Machine-learning estimates, not calculations

{"compound": "wurtzite AlN", "space_group": "P63mc", "system": "Sr_Al substitutional defect as a nearest neighbour of a single Be interstitial", "method": "surrogate HSE06", "remark": "shallow levels aren't counted", "thermodynamic +1/-1 level above the valence band [eV]": 4.59}
{"compound": "low quartz (SiO2)", "system": "N-on-O substitution and a single Fe atom replacing Si on neighbouring sites", "method": "ML-predicted HSE06", "remark": "shallow levels aren't counted", "0/-1 charge-state transition energy above the VBM [eV]": 3.33}
{"compound": "ZrSiO4", "space_group": "I41/amd", "system": "nearest-neighbor pair of the O vacancy and Ti on the Si site", "method": "estimated HSE06", "remark": "shallow levels aren't counted", "E(-2/-3) − E_VBM [eV]": 6.36}
{"compound": "bixbyite Sc2O3", "system": "nearest-neighbor pair of a vacant scandium site and substitutional niobium on the scandium sublattice", "method": "ML-predicted HSE06", "remark": "shallow levels aren't counted", "(+2/-1) level measured from the valence band maximum [eV]": 1.33}